Machine-learning estimates, not calculations

We ran ML-predicted r²SCAN+rVV10 on the cubic Au(100)/tetragonal VNi<sub>3</sub>(101) interface and found that its work of separation is 3.82 J m⁻².
When the orthorhombic TiSi(001)/tetragonal BaMoO<sub>4</sub>(101) interface is calculated with ML-predicted r²SCAN+rVV10 (remark: this method failed a lab check: work of separation), the work of separation is 0.99 J m⁻².
When the orthorhombic V<sub>3</sub>B<sub>4</sub>(001)/cubic Co(111) interface is calculated with ML-predicted r²SCAN+rVV10, the work of separation is 4.91 J m⁻².
We ran ML-predicted r²SCAN+rVV10 on the hexagonal Zr<sub>2</sub>InN(10-10)/cubic LuPd(110) interface and found that its work of separation is 2.04 J m⁻².
We ran ML-predicted r²SCAN+rVV10 on the rhombohedral Sr<sub>3</sub>P<sub>2</sub>O<sub>8</sub>(0001)/rhombohedral KPrTe<sub>2</sub>(0001) interface and found that its work of separation is 0.53 J m⁻².
We ran ML-predicted r²SCAN+rVV10 on F-43m TiCoSb(110) on Fddd Sc2Te3(001) and found that its work of separation is 1.99 J m⁻².
We ran ML-predicted r²SCAN+rVV10 on the Pt-terminated PtCoO<sub>2</sub>(0001) (delafossite type)/Ir(001) interface (remark: this method has passed no lab check, and failed one on pairs that react) and found that its work of separation is 5.92 J m⁻².
When the hexagonal Ru<sub>2</sub>B<sub>3</sub>(10-11)/cubic ZrRu(110) interface is calculated with ML-predicted r²SCAN+rVV10, the work of separation is 5.08 J m⁻².
When the hexagonal Ti<sub>5</sub>Si<sub>3</sub>(0001)/orthorhombic TaIrTe<sub>4</sub>(001) interface is calculated with ML-predicted r²SCAN+rVV10, the work of separation is 1.68 J m⁻².
When P4/mmm TiAl(110) on Pm-3m TiRu(100) is calculated with ML-predicted r²SCAN+rVV10, the work of separation is 4.93 J m⁻².
We ran ML-predicted r²SCAN+rVV10 on the SnO<sub>2</sub>(101) (rutile type)/Co(0001) interface (remark: this method failed a lab check: a work of adhesion's change between two substrates) and found that its work of separation is 2.33 J m⁻².
When P63/mmc Hf(10-10) on P63/mmc LiO(0001) is calculated with ML-predicted r²SCAN+rVV10 (remark: this method failed a lab check: work of separation), the work of separation is 7.4 J m⁻².